ML-r2SCAN+rVV10 gives Ni (001) on a C40-type NbSi₂ (112̄1) substrate (remark: this method failed a lab check) a work of separation (WoS) of 4.55 J/m2.
ML-r²SCAN predicts that CaNiO₃ (space group P6₃22, no. 182) has an estimated energy band gap of 1.79 eV.